Cu2Al2Te3Se (space group C2), Se vacancy; ML-DD-RSH-CAM (remark: further charges may be stable); transition level ε(0/-) measured from the VBM 1.43 eV
LaAs2 (space group P21/c), S on As's site; ML-r²SCAN+rVV10 with HSE06 band edges (remark: further charges may be stable); transition level ε(0/-) measured from the VBM 0.17 eV